Read every value below as a machine-learned estimate of what the stated method would give, not as a calculation or measurement. Some random noise has been added.

According to surrogate r2SCAN, the dopant segregation energy for interstitial Mn at the plane of contact between TiB (relaxed from COD 9008946) and Si(110) (remark: an idealized interface) equals -2.3 eV.
According to surrogate r2SCAN, the segregation energy (dopant energy at the best interface site minus that inside the semiconductor) for the Al interstitial located at the Ge(111)/ZrMo2 boundary (remark: an idealized interface) equals -2.3 eV.
The surrogate r2SCAN number for the segregation energy (best interface site versus semiconductor bulk, negative values favour pile-up) of the As-on-Si substitution at the interface of HfSi on SiGe(001) (remark: an idealized interface) is -1.28 eV.
The interface segregation energy (referenced to the dopant inside the semiconductor, negative if the best interface site attracts it) obtained with surrogate r2SCAN for substitutional N sitting between the NbB film and the Ge(111) surface (remark: an idealized interface) is -2.9 eV.
The predicted dopant segregation energy (positive if the dopant prefers the semiconductor interior to every interface site) for the B_i defect at the interface of Si(001) with an overlayer of ScGe (CrB type) (remark: an idealized interface), using surrogate r2SCAN, is -3.7 eV.
Surrogate r2SCAN bulk-to-interface transfer energy (dopant energy at the best interface site minus that in the semiconductor) for a single Co interstitial at the interface between Sc5Pb3 and Ge(001) (remark: an idealized interface): -2.3 eV.
Our surrogate r2SCAN estimate of the interface segregation energy (lowest-energy interface site minus semiconductor bulk site) for Se on the Ge sublattice sitting between the Bi (arsenic type) film and the Ge(111) surface (remark: an idealized interface) is -1.6 eV.
For reference, the surrogate r2SCAN best-site segregation energy for an extra vanadium atom between lattice sites where Re (hcp) meets SiGe(110) (remark: an idealized interface) is -2.48 eV.
As for the Ag_i defect at the Ge(110) face beneath a layer of Hf3Ge2 (U3Si2 type) (remark: an idealized interface), the best-site segregation energy (interface minus semiconductor interior) with surrogate r2SCAN comes out at about -2.14 eV.
As for an interface between LaGa2 (relaxed from COD 8101139) and Ge(001) containing interstitial Fe (remark: an idealized interface), the segregation energy (final minus initial energy as the dopant leaves the semiconductor interior for the best interface site) with surrogate r2SCAN comes out at about -1.9 eV.
Going by surrogate r2SCAN, the bulk-to-interface segregation energy for the LaGe/Si(111) interface with one H atom in an interstitial position (remark: an idealized interface) should be -1.5 eV.
Density functional theory with surrogate r2SCAN puts the energy of segregation (dopant at the optimal interface site minus dopant in the semiconductor) for a single Sn atom replacing Si where ScB12 meets Si(001) (remark: an idealized interface) at about -0.5 eV.
The entry for As substituting for Si at the interface of WGe2 (MoSi2 type) on Si(110) (remark: an idealized interface) records the surrogate r2SCAN segregation energy per atom (most stable interface position minus a position inside the semiconductor) as about -1.01 eV.
The surrogate r2SCAN number for the segregation energy of an interstitial Au atom at the buried interface of NiSi2 (fluorite type)-covered Ge(110) (remark: an idealized interface) is -1.8 eV.
We consider substitutional Be at the junction of Sc3Si5 and Ge(001) (remark: an idealized interface), for which the surrogate r2SCAN dopant segregation energy is -1.6 eV.
For a single Mn interstitial at the HfRu (relaxed from COD 1538250)/Si(110) interface (remark: an idealized interface), surrogate r2SCAN gives the interfacial segregation energy (energy at the preferred interface site, taking the semiconductor interior as zero) as about -2.7 eV.
